Estimated by a model fitted to DFT

Q: What does ML-r²SCAN+rVV10 give for LaNi2 (100) (Fd-3m) with a TiAl3 (112) (I4/mmm) overlayer?
A: The work of separation is 3.23 J/m².

Task: estimate the ML-r²SCAN+rVV10 result for BiOF (001) (P4/nmm) with a Na (100) (Im-3m) overlayer (remark: this method failed a lab check: work of separation).
Answer: work of separation 0.58 J/m²

Q: What does ML-r²SCAN+rVV10 give for Fm-3m TaN(100) on P-3m1 Nd2O2Se(0001) (remark: this method failed a lab check: work of separation)?
A: The work of separation is 1.38 J/m².

Q: What does ML-r²SCAN+rVV10 give for CaSnO3 (100) (Pnma) with a NbIr3 (110) (Pm-3m) overlayer (remark: this method failed a lab check: work of separation)?
A: The work of separation is 3.03 J/m².

Task: estimate the ML-r²SCAN+rVV10 result for Cd (0001) (P6_3/mmc) with a MoB (001) (I4_1/amd) overlayer.
Answer: work of separation 1.73 J/m²

Task: estimate the ML-r²SCAN+rVV10 result for Ti2O (0001) (P-3m1) with a PrPt2 (110) (Fd-3m) overlayer.
Answer: work of separation 4.09 J/m²

Q: What does ML-r²SCAN+rVV10 give for InGaN2 (110) (Pmc2_1) [wurtzite (10-10)] with an AuSn (10-10) (P6_3/mmc) overlayer (remark: this method failed a lab check: work of separation)?
A: The work of separation is 1.57 J/m².

Q: What does ML-r²SCAN+rVV10 give for ThNi2 (0001) (P6/mmm) with a Ti2AlN (0001) (P6_3/mmc) overlayer?
A: The work of separation is 5.03 J/m².

Task: estimate the ML-r²SCAN+rVV10 result for LaSeF (0001) (P6_3/mmc) with a SrS (100) (Fm-3m) overlayer.
Answer: work of separation 0.73 J/m²

Task: estimate the ML-r²SCAN+rVV10 result for Cu3Ge (001) (Pmmn) with a ScPt3 (100) (Pm-3m) overlayer.
Answer: work of separation 3.19 J/m²

Q: What does ML-r²SCAN+rVV10 give for ZnS (100) (F-43m) with a Bi2Ir2O7 (100) (Fd-3m) overlayer (remark: this method failed a lab check: work of separation)?
A: The work of separation is 1.86 J/m².

Task: estimate the ML-r²SCAN+rVV10 result for a Hf (0001) coating on Na2O (111) (remark: this method failed a lab check: a work of adhesion's change between two substrates).
Answer: work of separation 0.62 J/m²

Q: What does ML-r²SCAN+rVV10 give for P63mc AlN(10-10) on P-6m2 InSe(0001)?
A: The work of separation is 0.43 J/m².

Task: estimate the ML-r²SCAN+rVV10 result for TaN (100) (Fm-3m) with a SrHg (100) (Pm-3m) overlayer.
Answer: work of separation 1.22 J/m²

Task: estimate the ML-r²SCAN+rVV10 result for Sb2S3 (101) (Pnma) with a Pr2O2Se (01-11) (P-3m1) overlayer.
Answer: work of separation 0.61 J/m²

Task: estimate the ML-r²SCAN+rVV10 result for P63/mmc AuSn(0001) on Pnma PtGe(001).
Answer: work of separation 1.81 J/m²